Surrogate-model predictions for materials that may not exist (not first-principles results):

Calculations on Ti₅Mn (space group #123) with ML-r2SCAN yield a largest spin moment within a sphere of 0.88 μB.

With ML-r2SCAN, we obtain for Sr₃Ni₆Ga₂ (space group #229) a reflectance (450 nm) of 48.0 %.

Calculations on BiMg2AlO6 (space group R3) with ML-r2SCAN yield a hole mass (in the ab plane) of 5.3 m_e.

Calculations on PuNi2Ge2 (space group P4/nmm) with ML-r2SCAN yield a size of the spin polarisation at Fermi level of 0.0 %.